These calculated values have been blurred a little, so none is exact.

At the approximate r2SCAN (VASP, relaxed) level, the energy change on segregation from the bulk for a substitutional selenium impurity at the a-Ti0.33(Si,Ge)0.67-on-Si0.5Ge0.5 contact (sample 4, atomic plane 3, Si site 1, first shell of 3 Ge and 1 Si) is about -1.2 eV.
If approximate r2SCAN meta-GGA is used for the GaAs/Ge(110) interface containing Br interstitials (1.46×10¹⁴ atoms/cm²) (remark: another sort of site lies lower), the resulting energy change on moving the impurity from the main interface site to a substitutional site in the first germanium atomic layer is -0.20 eV.
If approximate HSE06 hybrid DFT is used for the Si–Si complex (SiLa–SiLa) in A-lanthanum sesquioxide, the resulting binding energy E_b (neutral pair from neutral constituents, isolated defects minus complex) is about 0.87 eV.
Density functional theory with approximate r2SCAN meta-GGA puts the binding energy E_b (La_Zr^1- + H_i^1+ -> (La_Zr-H_i)^0, isolated defects minus complex) for La on Zr's site next to interstitial H in monoclinic ZrO2 (P21/c) at 0.3 eV.
This section concerns the Ge–vacancy complex (GeSi–VSi) in quartz (silicon(IV) oxide) (#154) (remark: a lower state of Ge_Si–v_Si(+1) may be missing; Ge_Si–v_Si can rearrange into a lower defect), whose (1+/0) charge transition level above the VBM in approximate r2SCAN meta-GGA is about 0.79 eV.
